The ML-estimated atomic volume characteristic of BaGaNO is 16.2 Å³.
The ML-estimated atomic volume characteristic of KZrSnSe5 is 32 Å³.